Learned estimates of DFT results for possibly hypothetical materials

With ML-DFT-r2SCAN, we obtain for Fe₁₂TmB₆ (No. 166) a stiffness coefficient c33 of 321 GPa.

With ML-r2SCAN+U shifted to the HSE06 gap, we obtain for CoNaF₄ (No. 2) a 589 nm refractive index of 1.55.